Output of a DFT surrogate (not first-principles results).

rhombohedral MgZr₃Sc₂Ta₃Rh₃ in R3̄m; ML-DFT (r2SCAN); shear modulus 56 GPa
orthorhombic Ca₃ScGe₄ in Pmm2; ML-DFT (r2SCAN); plasma frequency 2.84 eV